Machine-learning estimates, not calculations

## P63/mmc YSF(10-10) on Pnma CsPbBr3(010)
ML-predicted r2SCAN+rVV10 results
W_sep: 0.44 J/m2

## cubic LaNi2(111) on top of hexagonal Ti(10-10)
ML-predicted r2SCAN+rVV10 results
W_sep: 3.12 J/m2

## tetragonal Pb2ZrTiO6(110) [perovskite (100)] on top of tetragonal Cu2CdGeSe4(001)
ML-predicted r2SCAN+rVV10 results
W_sep: 0.82 J/m2

## hexagonal Os(0001) on top of cubic LaPd3(110)
ML-predicted r2SCAN+rVV10 results
W_sep: 3.71 J/m2

## orthorhombic Te2SO7(010) on top of cubic BaS(100)
ML-predicted r2SCAN+rVV10 results
W_sep: 0.18 J/m2

## monoclinic Ca3WO6(010) on top of hexagonal CaP(10-10)
ML-predicted r2SCAN+rVV10 results
W_sep: 2.15 J/m2

## hexagonal PtSb(10-11) on top of hexagonal BeO(10-10)
ML-predicted r2SCAN+rVV10 results
remark: this method failed a lab check: work of separation
W_sep: 0.61 J/m2

## interface between Sn(100) and In2O3(0001) (corundum type)
ML-predicted r2SCAN+rVV10 results
remark: this method failed a lab check: a work of adhesion's change between two substrates
W_sep: 1.35 J/m2

## cubic YNiSb(100) on top of tetragonal ZnF2(110)
ML-predicted r2SCAN+rVV10 results
W_sep: 1.15 J/m2

## cubic Ni3Ge(111) on top of orthorhombic RuP2(010)
ML-predicted r2SCAN+rVV10 results
remark: this method failed a lab check: work of separation
W_sep: 3.09 J/m2

## hexagonal NbN(10-10) on top of hexagonal NiSb(10-11)
ML-predicted r2SCAN+rVV10 results
W_sep: 2.06 J/m2

## I4/mcm CuAl2(110) on R-3m BaSiF6(11-20)
ML-predicted r2SCAN+rVV10 results
remark: this method failed a lab check: work of separation
W_sep: 0.45 J/m2

## Pn-3m SiC2N4(100) on I-42d AgAlTe2(101)
ML-predicted r2SCAN+rVV10 results
W_sep: 0.95 J/m2

## hexagonal Mg(0001) on top of orthorhombic PdSi(011)
ML-predicted r2SCAN+rVV10 results
W_sep: 1.9 J/m2

## cubic MgO(100) on top of cubic AgCl(100)
ML-predicted r2SCAN+rVV10 results
W_sep: 0.5 J/m2

## interface between CoAl(110) and rock salt-type KBr(110)
ML-predicted r2SCAN+rVV10 results
remark: this method failed a lab check: a work of adhesion's change between two substrates
W_sep: 0.37 J/m2